Estimated by a model fitted to DFT

[surrogate r²SCAN+rVV10] kesterite Cu2ZnSnS4(100) grown on rhombohedral LaAlO3(01-12): work of separation per unit area = 1.09 J m⁻²
[surrogate r²SCAN+rVV10] Ce(001)/SrF2(110) (remark: this method failed a lab check: a work of adhesion's change between two substrates): interface separation energy = 0.67 J m⁻²
[surrogate r²SCAN+rVV10] orthorhombic Ir2Si(001) grown on cubic VN(100): work of separation per unit area = 2.12 J m⁻²
[surrogate r²SCAN+rVV10] Pmc21 AlGaN2(110) [wurtzite (10-10)] on Pnma BaCO3(001): work of separation per unit area = 1.3 J m⁻²
[surrogate r²SCAN+rVV10] P21/c As2Se3(010) on Fm-3m PbS(110): work of separation per unit area = 0.41 J m⁻²
[surrogate r²SCAN+rVV10] cubic LaMg(100) grown on B2 TbMg(111): work of separation per unit area = 1.6 J m⁻²
[surrogate r²SCAN+rVV10] Fd-3m ZrMo2(110) on Fm-3m Au(110): work of separation per unit area = 3.82 J m⁻²
[surrogate r²SCAN+rVV10] cubic Mo3Ga(110) grown on cubic ZrRh3(111): work of separation per unit area = 4.54 J m⁻²